Values estimated by a neural network for materials that may not exist (not calculations):

platinum (P6₃/mmc, no. 194), single nickel impurity atom
functional: ML-r2SCAN meta-GGA
heat of solution from its element: -0.4 eV